Estimated by a model fitted to DFT

crystal; theory; W_sep [J m-2]
P63/m Si3N4(0001) on Fm-3m Li2Se(111); ML-estimated r2SCAN+rVV10; 2.1